Formula & Method & n-type Schottky barrier height [eV] \\
\hline
Nb (110) on top of MgGa2O4 (001) & ML-r²SCAN+rVV10 with HSE06 band edges & 0.85 \\
Bi (0001) on top of BaO-terminated BaZrO3 (001) & ML-r²SCAN+rVV10 with HSE06 band edges & 2.84 \\
Cu3Au (111) on top of Al2SiO5 (101) & ML-r²SCAN+rVV10 with HSE06 band edges & 3.01 \\
RuAl(110) on SiC(110) (zinc blende structure) & ML-r²SCAN+rVV10 with HSE06 band edges & 0.68 \\
Cu(111) on CaZrO3(001) (orthorhombic perovskite structure) & ML-r²SCAN+rVV10 with HSE06 band edges & 1.91 \\
Pd(001) on ThO2(110) (fluorite structure) & ML-r²SCAN+rVV10 with HSE06 band edges & 3.66 \\
Ag (111) on top of NaTaO3 (001) & ML-r²SCAN+rVV10 with HSE06 band edges & 0.27 \\
Y (0001) on top of KMgF3 (110) & ML-r²SCAN+rVV10 with HSE06 band edges & 2.17 \\
Mo (110) on top of YAlO3 (010) & ML-r²SCAN+rVV10 with HSE06 band edges & 3.52 \\
CoAl (110) on top of KCl (001) & ML-r²SCAN+rVV10 with HSE06 band edges & 3.09 \\
Tl (0001) on top of SnO2 (110) & ML-r²SCAN+rVV10 with HSE06 band edges & -0.47 \\
Nb (110) on top of Sr-terminated SrZrO3 (010) & ML-r²SCAN+rVV10 with HSE06 band edges & 0.86 \\
TiN (001) on top of GaPO4 (01−12) & ML-r²SCAN+rVV10 with HSE06 band edges & 1.82 \\
Ga (010) on top of LiYF4 (112) & ML-r²SCAN+rVV10 with HSE06 band edges & 4.12 \\
Al3Sc (111) on top of corundum-type In2O3 (0001) & ML-r²SCAN+rVV10 with HSE06 band edges & -0.72 \\
AgMg (110) on top of Ti-terminated PbTiO3 (100) & ML-r²SCAN+rVV10 with HSE06 band edges & 0.37 \\
Sb(0001) on BeAl2O4(100) (olivine structure) & ML-r²SCAN+rVV10 with HSE06 band edges & 5.38 \\
Pb(001) on WO3(−101) (monoclinic tungsten trioxide structure) & ML-r²SCAN+rVV10 with HSE06 band edges & 0.08 \\
Ag (001) on top of MgF2 (101) & ML-r²SCAN+rVV10 with HSE06 band edges & 2.90 \\
Ag (111) on top of YTaO4 (−111) & ML-r²SCAN+rVV10 with HSE06 band edges & 1.72 \\
Os (0001) on top of SrO-terminated SrTiO3 (001) & ML-r²SCAN+rVV10 with HSE06 band edges & 1.75 \\
Pb (111) on top of CuAlO2 (01−12) & ML-r²SCAN+rVV10 with HSE06 band edges & 1.38 \\
Bi (0001) on top of LiYF4 (101) & ML-r²SCAN+rVV10 with HSE06 band edges & 4.20 \\
Pt3Sn (111) on top of Ta2O5 (110) & ML-r²SCAN+rVV10 with HSE06 band edges & 2.31 \\